| Formula | Symmetry | Theory | Adsorption energy of H by r2SCAN [eV] |
|---|---|---|---|
| Rh3CaSnSe2(01-15) | R-3m | ML-r2SCAN | -0.6 |